# Surrogate-model predictions (not simulated directly)

Calculations on YAuSn (F-43m) with ML-DFT (r2SCAN) yield an energy harvesting figure of merit in the optimum orientation of 0.88 GPa.

Calculations on BeHgS$_{2}$ (Pna2$_{1}$) with ML-DFT (r2SCAN) yield an energy harvesting figure of merit in the optimum orientation of 1.24 GPa.

Calculations on AlNaGeO$_{4}$ (I$\bar{4}$) with ML-DFT (r2SCAN) yield an energy harvesting figure of merit in the optimum orientation of 6.25 GPa.

With ML-DFT (r2SCAN), we obtain for MgZnNi$_{2}$S$_{4}$ (I$\bar{4}$) an energy harvesting figure of merit in the optimum orientation of 0.97 GPa.

With ML-r²SCAN+rVV10 and r²SCAN, we obtain for ZrCl$_{2}$ (R3m) an energy harvesting figure of merit in the optimum orientation of 0.10 GPa.

Calculations on Hg$_{3}$MgSe$_{4}$ (I$\bar{4}$2m) with ML-DFT (r2SCAN) yield an energy harvesting figure of merit in the optimum orientation of 1.15 GPa.

Calculations on ZnHgSe$_{2}$ (Cm) with ML-DFT (r2SCAN) yield an energy harvesting figure of merit in the optimum orientation of 0.80 GPa.

Calculations on BiBa$_{4}$PO (I4mm) with ML-r²SCAN+rVV10 and r²SCAN yield an energy harvesting figure of merit in the optimum orientation of 0.12 GPa.